These calculated values have been blurred a little, so none is exact

| formula | space group | case | functional | result |
|---|---|---|---|---|
| zinc-blende GaAs | F-43m | one N atom in place of a host As atom and a single Sn atom replacing Ga on neighbouring sites | approximate HSE06 | binding energy (positive if they attract) (N_As(0) + Sn_Ga(+1) → N_As–Sn_Ga(+1)) 0.3 eV |
| wurtzite GaN | - | Al on the Ga sublattice paired with substitutional Mn on the Ga site at nearest-neighbour distance | approximate HSE06 | complex binding energy, Al_Ga(0) + Mn_Ga(0) → Al_Ga–Mn_Ga(0) 0.35 eV |